ML-r²SCAN gives Ca₄O₆Zr (R-3c) (for T = 300 K) a lattice thermal conductivity κ_pure of isotopically pure material of 2.07 W/mK. ML-r²SCAN predicts that Mo₁₀Re₂S₁₀Se₆SnTh (P-1) (temperature: 300) has a κ_L (avg., isotopically pure, 300 K, r2SCAN-BTE) of 1.14 W/mK. ML-r²SCAN gives Rb₃Ta(O₂)₄ (rubidium tetraperoxotantalate) (I-42m) (for T = 300 K) a lattice thermal conductivity κ_pure of isotopically pure material of 0.80 W/mK. ML-r2SCAN+rVV10 predicts that MnGeO₃ (manganese metagermanate) (R-3) has a κ_L (avg., isotopically pure, 300 K, r2SCAN-BTE) of 11.6 W/mK. ML-r²SCAN gives AcN₃W (R3m) a κ_L (avg., isotopically pure, 300 K, r2SCAN-BTE) of 11.6 W/mK. ML-r²SCAN predicts that Ca3CdTe4 (P3m1) has a κ_L (avg., isotopically pure, 300 K, r2SCAN-BTE) of 1.55 W/mK. ML-r²SCAN predicts that C₆CaN₆O₆Sr₂ (R-3) (for T = 300 K) has a lattice thermal conductivity κ_pure of isotopically pure material of 1.86 W/mK. ML-r²SCAN predicts that As₂CaGaLi (P2₁/c) (for T = 300 K) has a lattice thermal conductivity κ_pure of isotopically pure material of 4.0 W/mK.